compound  symmetry  system  method  valence band maximum below the vacuum level [eV]
BaLa<sub>2</sub>O<sub>6</sub>Ti(010)  Pc  from the bulk band edges  ML-hybrid DFT (HSE06)  6.19
LuMoN<sub>3</sub>(100)  C2/c  from the bulk band edges  ML-DFT (r2SCAN)  5.84